A fitted model's guesses for known or invented materials (not simulated directly).

monoclinic Y4Zn2O [#12]; ML-GGA-PBEsol; shear modulus: 35.9 GPa
cubic CsGe21As3 [#227]; ML-r²SCAN; shear modulus: 46.5 GPa
Mg4TaPd5 [P4/mmm]; ML-r²SCAN; shear modulus: 46.6 GPa
Rb3Ce2Y5Ge2Se14 [P-31c]; ML-r2SCAN+rVV10; shear modulus: 17.8 GPa
Ta6Ti2In2Fe2P7O11 [P-4m2]; ML-r²SCAN; shear modulus: 54 GPa
triclinic Ca3La3(BO3)5 [#1]; ML-r²SCAN; shear modulus: 50 GPa
tetragonal Sc4AgGa3 [#123]; ML-r²SCAN; shear modulus: 38.5 GPa
Ca5SeS4 [C2/m]; ML-r2SCAN+rVV10; shear modulus: 43.1 GPa
Mg6Al2Ge4C3 [C2/c]; ML-r²SCAN; shear modulus: 53 GPa
cubic LiBr [#225]; ML-r2SCAN+rVV10; shear modulus: 20.1 GPa
orthorhombic Ca5Mg6Be2Si2Ag3 [#31]; ML-r²SCAN; shear modulus: 25.5 GPa
tetragonal Pd5AlGe [#123]; ML-r²SCAN; shear modulus: 60 GPa
rhombohedral Fe3Ru3Pd2 [#160]; ML-r²SCAN; shear modulus: 90 GPa
orthorhombic ordered Ge0.125Si0.875O2 [#71]; ML-r2SCAN+rVV10; shear modulus: 219 GPa
monoclinic KTl3Se2 [#12]; ML-r2SCAN+rVV10; shear modulus: 6.7 GPa
tetragonal LaWNbIr2 [#119]; ML-r²SCAN; shear modulus: 60 GPa